Task: estimate the ML-r²SCAN result for the (001) surface plane of EuUS₂ in P4/nmm.
Answer: work function Φ 2.21 eV